Machine-learning estimates for known or invented materials.

When Li2S(111) [Fm-3m] covered by Mo(110) [Im-3m] is calculated with ML-r2SCAN+rVV10 (remark: this method failed a lab check), the ideal work of separation (W_sep) is 0.77 J/m².

When amorphous La10Se90 is calculated with ML-r²SCAN (remark: a learned potential made the glass), the static relative permittivity is 11.6.

When In2La4O4Te3 in #139 is calculated with ML-HSE, the predicted band gap Eg is 0.42 eV.

We ran ML-HSE06+D3 on BiInAu2 in #6 and found that its predicted band gap Eg is 0.00 eV.

When Zn3Ti4Lu2C3 in #148 is calculated with ML-r²SCAN, the ωp is 2.36 eV.

When cubic pyrochlore Ta2Ca2O7 is calculated with ML-r²SCAN, the electronic dielectric constant is 4.51.

When iron-carbon glass (11 at.% Fe and 89 at.% C, 3.036 g/cm3) is calculated with ML-r2SCAN+rVV10 (remark: a learned potential made the glass), the E-modulus is 593 GPa.

When amorphous Se66Al34 oxynitride with 27% N is calculated with an ML model of a learned potential, the mass density ρm is 3.68 g/cm3.

When Cu2MgAs2(100) surface in #139 is calculated with ML-GGA-PBEsol, the WF is 4.64 eV.

When CaLiClO4 in #159 is calculated with ML-r²SCAN (remark: without LO-TO splitting), the ω_max(Γ) is 973 cm-1.

We ran ML-r2SCAN+U+rVV10 on VOCl in Pmmn (remark: without LO-TO splitting) and found that its ω_max(Γ) is 624 cm-1.

We ran ML-r²SCAN on Ti4CuTe8(11-20) surface in #156 and found that its surface energy is 0.41 J/m².